Formula & Symmetry & Method & Luminous transmittance of a 10 nm thick film [%] \\
\hline
tetragonal NdZrIr & I4_1md, no. 109 & ML-DFT-r2SCAN & 24.9 \\
cubic SrSi2NiAu3 & F-43m, no. 216 & ML-DFT-r2SCAN & 30.6 \\
hexagonal In5ZnTe4 & P-62c, no. 190 & ML-r²SCAN+rVV10 & 17.3 \\
monoclinic La2Y2Sn5Ge5 & Cc, no. 9 & ML-DFT-r2SCAN & 19.4 \\
trigonal TiNbFe2Co2Si2 & P3m1, no. 156 & ML-DFT-r2SCAN & 16.6 \\
Zn3AlSb3 & R-3 & ML-r²SCAN+rVV10 & 17.2 \\
monoclinic Ga12NiPdRh10 & C2/m, no. 12 & ML-DFT-r2SCAN & 30.1 \\
orthorhombic Y2Sc5 & Ibam, no. 72 & ML-DFT-r2SCAN & 29.1 \\
tetragonal Mn10PdRhSe16 & I4/mmm, no. 139 & ML-DFT-r2SCAN & 41.7 \\
tetragonal Mg2Zr6Rh & P4_2/mnm, no. 136 & ML-DFT-r2SCAN & 21.3 \\
V5Ge2Mo3RuRh4 & P-31m & ML-DFT-r2SCAN & 10.2 \\
rhombohedral GaNi3PtRh6 & R-3m, no. 166 & ML-DFT-r2SCAN & 15.9 \\
orthorhombic Pt5Hg & Cmmm, no. 65 & ML-DFT-r2SCAN & 18.4 \\
tetragonal Sn2PdAlO6 & I4/m, no. 87 & ML-DFT-r2SCAN & 85.5 \\
hexagonal Y7Ti3MnGe11 & P6_3/mmc, no. 194 & ML-DFT-r2SCAN & 25.1 \\
Y2Mn4Al3ZnRh4 & Pm & ML-DFT-r2SCAN & 25.1 \\
tetragonal Sr5Si4In & P4/mmm, no. 123 & ML-DFT-r2SCAN & 39.1 \\
orthorhombic La4Ga3Pd3Rh & Cmce, no. 64 & ML-DFT-r2SCAN & 28.8 \\
orthorhombic La2Ga & Pnma, no. 62 & ML-DFT-r2SCAN & 18.0 \\
tetragonal Mg2Rh2Ga & P4/mbm, no. 127 & ML-DFT-r2SCAN & 26.3 \\
trigonal Zr2NbVCo2 & P3m1, no. 156 & ML-DFT-r2SCAN & 15.0 \\
orthorhombic TbAu6Zn6 & Immm, no. 71 & ML-DFT-r2SCAN & 24.6 \\
tetragonal Pd3Ga & P4/mbm, no. 127 & ML-DFT-r2SCAN & 21.8 \\
trigonal Na3Ac3Ce2Pd3Se9S4 & P-3m1, no. 164 & ML-DFT-r2SCAN & 66.8 \\